Estimated by a model fitted to DFT

formula; functional; ideal work of separation [J/m²]
YbSi2(11-21)/Ag(110) junction; ML-r²SCAN+rVV10; 1.77